Output of a DFT surrogate

* LaZrMgGa (F-43m, no. 216): ML-r2SCAN formation energy -0.2 eV per atom
* Dion–Jacobson layered perovskite CsLaTa2O7: ML-HSE06 formation energy -3.1 eV per atom
* Sn2Sb3 (P6_3/mmc, no. 194): ML-r2SCAN+D4 formation energy 0.1 eV per atom
* NaCu(SO4)2 (C2/m, no. 12): ML-r2SCAN formation energy -1.4 eV per atom
* La4ZrGa2Ni24 (C222, no. 21): ML-r2SCAN+rVV10 formation energy -0.3 eV per atom
* gallium beta-alumina (GaAl11O17): ML-r2SCAN formation energy -3.1 eV per atom
* Co21Sn2B6 (Fm-3m, no. 225): ML-r2SCAN formation energy -0.1 eV per atom
* La2Co14S (P4_2/mnm, no. 136): ML-r2SCAN formation energy -0.1 eV per atom